Estimated by a model fitted to DFT

We ran estimated r2SCAN+rVV10 on the Ag(001)/BaO-terminated cubic perovskite-structured BaZrO3(001) interface (remark: this method failed a lab check: a work of adhesion's change between two substrates) and found that its work of separation (WoS) is 0.61 J/m^2.

When the Nb(110)/trigonal boria-structured B2O3(01−11) interface is calculated with estimated r2SCAN+rVV10 (remark: this method failed a lab check: a work of adhesion's change between two substrates), the work of separation (WoS) is 0.98 J/m^2.

We ran estimated r2SCAN+rVV10 on CoAl(110) on Na2O(110) (antifluorite structure) (remark: this method failed a lab check: a work of adhesion's change between two substrates) and found that its work of separation (WoS) is 1.27 J/m^2.

When a bcc V(110)/monoclinic Lu2WO6(001) stack is calculated with estimated r2SCAN+rVV10 (remark: this method failed a lab check: work of separation), the work of interfacial separation is 3.4 J/m^2.

When a body-centered tetragonal In(101)/hexagonal ZrNi3(0001) stack is calculated with estimated r2SCAN+rVV10, the work of interfacial separation is 2.81 J/m^2.

When the NiAl(110)/Si-terminated W5Si3-structured W5Si3(110) interface is calculated with estimated r2SCAN+rVV10 (remark: this method has passed no lab check, and failed one on pairs that react), the work of separation (WoS) is 2.83 J/m^2.

When a tetragonal NbPd3(101)/cubic YZn(100) stack is calculated with estimated r2SCAN+rVV10, the work of interfacial separation is 3.71 J/m^2.

We ran estimated r2SCAN+rVV10 on the NiAl(110)/anti-anatase-structured Mo2N(100) interface (remark: this method has passed no lab check, and failed one on pairs that react) and found that its work of separation (WoS) is 2.99 J/m^2.

We ran estimated r2SCAN+rVV10 on a hexagonal Hf(10-11)/bcc Ta(110) stack and found that its work of interfacial separation is 4.12 J/m^2.

We ran estimated r2SCAN+rVV10 on a cubic HfRu(100)/hexagonal Hf(10-11) stack and found that its work of interfacial separation is 5.69 J/m^2.

We ran estimated r2SCAN+rVV10 on I4/mmm NbGa3(001) on I4/mmm TiAl3(101) and found that its work of interfacial separation is 3.09 J/m^2.

We ran estimated r2SCAN+rVV10 on a cubic Mo3Si(100)/tetragonal RbAlF4(111) stack (remark: this method failed a lab check: work of separation) and found that its work of interfacial separation is 0.63 J/m^2.

When a zinc-blende BeTe(111)B/trigonal MgBr2(0001) stack is calculated with estimated r2SCAN+rVV10, the work of interfacial separation is 0.21 J/m^2.

When a fcc Ni(100)/γ-Bi2MoO6(120) stack is calculated with estimated r2SCAN+rVV10 (remark: this method failed a lab check: work of separation), the work of interfacial separation is 1.31 J/m^2.

When a hexagonal NbAu2(10-11)/α-Pa(110) stack is calculated with estimated r2SCAN+rVV10, the work of interfacial separation is 3.74 J/m^2.

We ran estimated r2SCAN+rVV10 on a rhombohedral RbLuSe2(10-14)/hexagonal CuAlO2(11-20) stack and found that its work of interfacial separation is 0.72 J/m^2.

When a tetragonal WSi2(001)/cubic SrZrO3(100) stack is calculated with estimated r2SCAN+rVV10 (remark: this method failed a lab check: work of separation), the work of interfacial separation is 1.62 J/m^2.

When a hexagonal Hf5Al3N(10-10)/cubic V3Sn(110) stack is calculated with estimated r2SCAN+rVV10, the work of interfacial separation is 4.33 J/m^2.

When R-3m Bi(01-12) on Im-3m W(100) is calculated with estimated r2SCAN+rVV10, the work of interfacial separation is 2.85 J/m^2.

When P63/mcm Sc5Ge3(10-10) on I4/mmm HfH2(112) is calculated with estimated r2SCAN+rVV10, the work of interfacial separation is 2.97 J/m^2.

When the Zr(0001)/HfO2(100) (polar orthorhombic hafnia type) interface is calculated with estimated r2SCAN+rVV10 (remark: this method failed a lab check: a work of adhesion's change between two substrates), the work of separation (WoS) is 2.49 J/m^2.

We ran estimated r2SCAN+rVV10 on Pm-3m TiRe(100) on Pa-3 RuSe2(100) (remark: this method failed a lab check: work of separation) and found that its work of interfacial separation is 3.14 J/m^2.

We ran estimated r2SCAN+rVV10 on a TaN(10-10) (P-6m2)/cubic ErSb(100) stack and found that its work of interfacial separation is 1.13 J/m^2.

We ran estimated r2SCAN+rVV10 on P4/mmm NbIr(101) on Fm-3m ErAs(100) and found that its work of interfacial separation is 2.53 J/m^2.

When I4/mcm Zr2Si(211) on P6/mmm YbSi2(10-11) is calculated with estimated r2SCAN+rVV10, the work of interfacial separation is 2.44 J/m^2.

When a hexagonal Zr5Ge3(10-10)/tetragonal MoSi2(001) stack is calculated with estimated r2SCAN+rVV10, the work of interfacial separation is 3.91 J/m^2.

We ran estimated r2SCAN+rVV10 on C2/m Nb2Se(001) on Cmcm TiSi2(001) and found that its work of interfacial separation is 1.96 J/m^2.

We ran estimated r2SCAN+rVV10 on a rhombohedral KLuS2(0001)/hexagonal MoSe2(0001) stack and found that its work of interfacial separation is 0.28 J/m^2.

We ran estimated r2SCAN+rVV10 on a hexagonal Zr(0001)/tetragonal AlInP2(001) [zincblende (100)] stack (remark: this method failed a lab check: work of separation) and found that its work of interfacial separation is 2.57 J/m^2.

We ran estimated r2SCAN+rVV10 on a tetragonal Sr2ZnN2(001)/tetragonal CaMoO4(001) stack and found that its work of interfacial separation is 0.88 J/m^2.

We ran estimated r2SCAN+rVV10 on a cubic Dy2O3(110)/sulvanite-type Cu3VSe4(110) stack and found that its work of interfacial separation is 0.93 J/m^2.

We ran estimated r2SCAN+rVV10 on a tetragonal VNi3(112)/fcc Au(111) stack and found that its work of interfacial separation is 3.42 J/m^2.